Surrogate-model predictions

rhombohedral LaAlO3, nearest-neighbour pair of an empty Al lattice site and Ta substituting for La by ML-estimated HSE06 (remark: shallow levels aren't counted) → position of the +1/-1 level above the VBM 0.86 eV
diamond-cubic Ge (Fd-3m), first-neighbour pair formed by substitutional Ag on the Ge site and Al substituting for Ge by ML-predicted HSE06 (remark: shallow levels aren't counted) → ε(-1/-2) above the valence band maximum 0.46 eV